Estimated by a model fitted to DFT

4H-SiC (P63mc), single P atom replacing Si next to a vacant Si site | ML-predicted HSE06 (remark: shallow levels aren't counted) | ε(+1/0) − E_V: 0.66 eV
polar orthorhombic HfO2 (Pca21), Al in place of one Hf atom paired with an extra, interstitial O atom | estimated HSE06 (remark: shallow levels aren't counted) | +1/0 level, VBM-referenced: 1.35 eV
β-Si3N4, tin in place of one silicon atom next to a Li_i interstitial | ML-predicted HSE06 (remark: shallow levels aren't counted) | transition level above valence band (+1/-1): 3.36 eV
rutile SnO2, Ca_Sn-Ti_Sn pair | ML-HSE06 | fixed-charge binding energy (q = 0): 0.83 eV
α-Al2O3 (R-3c), Sr on Al's site next to Zn on Al's site | surrogate HSE06 | binding energy of the complex formed via Sr_Al(0) + Zn_Al(0) → Sr_Al–Zn_Al(0): 0.77 eV
wurtzite GaN, Cd_Ga–V_Ga complex in the -3 charge state | estimated r2SCAN | diffusion barrier: 2.16 eV
bixbyite In2O3 (Ia-3), Ga_In substitutional defect immediately neighbouring the C-on-In substitution | estimated HSE06 | defect-pair binding energy for C_In(+2) + Ga_In(0) → C_In–Ga_In(+2): 0.54 eV
cubic BN, C_N-Zr_B complex | estimated HSE06 | binding energy (positive if they attract) (C_N(-1) + Zr_B(+1) → C_N–Zr_B(0)): 0.85 eV
beta-Ga2O3 (C2/m), P-on-Ga substitution and Be on the Ga sublattice on neighbouring sites | ML-estimated HSE06 (remark: shallow levels aren't counted) | transition level above valence band (+2/+1): 0.5 eV
SiGe, ordered as zinc blende (the real alloy is random), O on Ge's site next to P on Ge's site | ML-estimated HSE06 | binding energy for O_Ge(-2) + P_Ge(+1) → O_Ge–P_Ge(-1): 1.12 eV
Y3Al5O12 (Ia-3d), chlorine hopping via vacancies, garnet, on O's site, paired with a vacancy of O, charge +1 | ML-predicted HSE06 | energy barrier for diffusion (excluding formation): 3.65 eV
InP (F-43m), +1 state of the interstitial Re atom, zinc-blende | estimated r2SCAN | activation energy for migration: 1.3 eV
low quartz (SiO2), interstitial K atom in the first coordination shell of P on the Si sublattice | estimated HSE06 (remark: shallow levels aren't counted) | 0/-2 level, VBM-referenced: 7.41 eV
zincite (ZnO), nearest-neighbour pair of Ta occupying one Zn site and an extra Zn atom between lattice sites | estimated HSE06 (remark: shallow levels aren't counted) | E(+4/+3) − E_VBM: 1.3 eV
rhombohedral LaAlO3, Zn on Al's site next to interstitial K | ML-estimated HSE06 (remark: shallow levels aren't counted) | E(+1/0) − E_VBM: 0.51 eV
zircon, ZrSiO4, Pt interstitial in charge state +2 | ML-predicted r2SCAN | kinetic barrier to long-range diffusion: 1.08 eV
tetragonal ZrO2, interstitially diffusing Ge carrying total charge +4 | estimated r2SCAN | kinetic barrier to long-range diffusion: 2.43 eV
Hf0.5Zr0.5O2 in hafnia's polar orthorhombic form, with Hf and Zr in alternate (001) planes, nearest-neighbor pair of a Ta_Hf substitution and a Fe_Hf substitution | ML-predicted HSE06 | equilibrium binding energy at the host's own trapped hole's level: -0.08 eV
zinc-blende GaAs, nearest-neighbour configuration of substitutional Ti on the Ga site and Zn at a site normally held by Ga | estimated HSE06 | binding energy when E_F lies at mid-gap: 0.33 eV
WS2 (P63/mmc), interstitially diffusing As, q = -1, bulk 2H | estimated r2SCAN | migration barrier: 0.99 eV
α-quartz GeO2, single O vacancy with the Cu-on-Ge substitution as its nearest neighbour | estimated HSE06 | neutral binding energy: 4.2 eV
CuAu-I ordered InGaAs2 (P-4m2), one B atom in place of a host Ga atom adjacent to F at a site normally held by As, an ordered alloy | ML-estimated HSE06 | fixed-charge binding energy (q = +2): 0.29 eV
InGaZnO4 (P2/m), Be occupying one In site in the first coordination shell of Zn occupying one Ga site, an ordered alloy | ML-HSE06 | fixed-charge binding energy (q = +1): 0.51 eV
c-Si, As in place of one Si atom next to an extra, interstitial Cr atom | ML-predicted HSE06 (remark: shallow levels aren't counted) | energy of the +2/+1 transition above the valence band top: 0.61 eV
bixbyite Y2O3, O-site As with an adjacent O vacancy with charge -1 | estimated HSE06 | diffusion barrier: 2.91 eV
tetragonal SrTiO3, nearest-neighbour configuration of one Ti atom in an interstitial position and Lu occupying one Sr site | surrogate HSE06 | complex binding energy for total charge +4: 0.08 eV
diamond-cubic Ge, complex of a Ga_Ge substitution and Sb substituting for Ge | ML-HSE06 | binding energy with pair and constituents neutral: 1.19 eV